{"formula": "Bi4Se12Si3", "sg": "R3, rhombohedral", "xc": "ML-HSE", "estimated Eg (direct) [eV]": 2.09}